MgAu2S2(112) [No. 141]; ML-r2SCAN+rVV10; E_vac − E_VBM 5.7 eV